Surrogate-model predictions for real and hypothetical materials:

Br2GeIn2 (P-3m1)
functional: ML-r2SCAN+rVV10
average lattice thermal conductivity κL at 300 K without isotope scattering (Boltzmann transport equation, r2SCAN): 2.74 W m⁻¹ K⁻¹

HgCdTe2 (P3m1), In on Cd's site, in the growth that favours it most
functional: ML-r2SCAN+rVV10 with HSE06 band edges
remark: further charges may be stable
energy of defect formation with the Fermi level at the gap centre: -0.11 eV